Predictions of a model fitted to DFT for possibly hypothetical materials:

Calculations on the Re–Li antisite pair in ReLiO₄ (space group C2/c, #15) (charge: 0) with ML-DFT (r2SCAN) yield an energy to exchange two nearby atoms of 5.5 eV.
Calculations on SnHf₂TaN₂ (space group R-3m, #166) with ML-DFT (r2SCAN) yield a formation energy of -1.2 eV per atom.
With ML-HSE06 with spin–orbit coupling, we obtain for In0.75Ga0.25As0.8125Sb0.1875/InAs0.875P0.125 on AlP(001) (remark: this method failed a lab check) a hole barrier from the first layer into the second of 0.3 eV.
Calculations on Pnnm FeAs2(010) on P21/m Bi2In4S9(101) with ML-r2SCAN+rVV10 (remark: this method failed a lab check) yield a work of separation of 0.5 J/m².
With ML-DFT (r2SCAN), we obtain for ZnPd₅Ta (space group P4/mmm, #123) a plasma frequency of 3.8 eV.
Calculations on R-3m RbLuO2(0001) on I4/mmm Ca4Sb2O(001) with ML-r2SCAN+rVV10 with HSE06 band edges yield a valence offset (film less substrate) of 0.8 eV.
With ML-r2SCAN+rVV10, we obtain for CuS (space group P6₃mc, #186) a shear modulus of 19 GPa.
Calculations on CaW2Al4 (space group I4/mmm) with ML-DFT (r2SCAN) yield an estimated band gap of 0.0 eV.
Calculations on Imma Ca3GeO(110) on I-42d AgGaTe2(101) with ML-r2SCAN+rVV10 (remark: this method failed a lab check) yield a work of separation of 1.4 J/m².
With ML-r2SCAN+rVV10 with HSE06 band edges, we obtain for TiC(100)/monolayer antimonene (remark: this method failed a lab check) an electron barrier of 0.9 eV.
Calculations on the O–Cr antisite pair in CrZnO₃ (space group P-1, #2) (charge: 0) with ML-DFT (r2SCAN) yield an energy to exchange two nearby atoms of 6.9 eV.
Calculations on melt-quenched amorphous Se₄₈As₂₇Al₂₂Sb₃ with ML-hybrid DFT (HSE06) (remark: a learned potential made the glass) yield an estimated gap without tail states of 2.3 eV.
With ML-DFT (r2SCAN), we obtain for the (011) facet of CuAgSb₂Te₂S₂ (space group Pm, #6) an ionization potential of 4.9 eV.
With ML-DFT (r2SCAN), we obtain for Li₂SbF₅ (space group P2₁2₁2₁, #19) a mean electron effective mass of 2.2 electron masses.
Calculations on CaTiSb2 (space group R-3m) with ML-r2SCAN+rVV10 yield a plasma frequency of 2.7 eV.
Calculations on SmCrO4 (space group P1) with ML-r2SCAN+U and HSE06 yield a static dielectric constant of 14.